compound & space group & system & functional & remark & result \\
\hline
Si(001)/Mg₂La interface, with interfacial Ge & - & - & ML-r²SCAN with HSE06 band edges & this method failed a lab check & Schottky barrier to the conduction band 0.2 eV \\
non-crystalline silicon scandium oxynitride (Si₀.₇₆Sc₀.₂₄O₁.₁₈₇N₀.₄₆₂) & - & - & ML-DFT-r2SCAN & a learned potential made the glass & predicted band gap including tail states 3.3 eV \\
KBa₄B₃N₆ & Im-3m, #229 & - & ML-DFT-r2SCAN & - & electron effective mass 0.5 mₑ \\
TiCl₃ homobilayer (parent space group 151) & - & - & ML-r²SCAN+rVV10 & this method failed a lab check & work of separation W_sep 0.19 J/m² \\
Sc₅Ti₆ZnIn₆ & I-4m2, #119 & - & ML-DFT-r2SCAN & - & predicted electronic band gap 0.0 eV \\
Ca8LaTi2Zn3N11 & P-1 & temperature: 300 & ML-DFT-r2SCAN & - & isotope-pure κph at room temperature, averaged over directions (BTE, r2SCAN) 2.3 W m-1 K-1 \\
CaEu₇Ga₂Ni₁₄P₁₆ & I4/mmm, #139 & - & ML-DFT-r2SCAN & - & room-temperature resistivity 51 μΩ-cm \\
Mg2Zr3O8 & P4332 & (110) surface & ML-DFT-r2SCAN & - & ionization energy 6.8 eV \\